Machine-learning estimates, not calculations

Compound, Method, Remark, W_sep [J/m^2]
ZrSiSe(001) [P4/nmm] on top of NdS(100) [Fm-3m], ML-r²SCAN+rVV10, -, 0.76
P63/mmc LiO(10-12) on I4/mmm Ba2PbO4(001), ML-r²SCAN+rVV10, -, 1.15
Cd(0001) in contact with Ti-terminated CaTiO3(010), ML-r²SCAN+rVV10, this method failed a lab check: a work of adhesion's change between two substrates, 0.59
Nb(110) [Im-3m] on top of NiAl(110) [Pm-3m], ML-r²SCAN+rVV10, -, 3.93
Pd(100) [Fm-3m] on top of Ir(111) [Fm-3m], ML-r²SCAN+rVV10, -, 4.26
P63/m Nb3Se4(10-10) on P-1 Mg2V2O7(001), ML-r²SCAN+rVV10, this method failed a lab check: work of separation, 1.12
Pt6Si5(001) [P2_1/m] on top of FeRh(111) [Pm-3m], ML-r²SCAN+rVV10, -, 3.77
Pm-3m YAg(111) on Cmmm BiTi8O7(010), ML-r²SCAN+rVV10, -, 1.85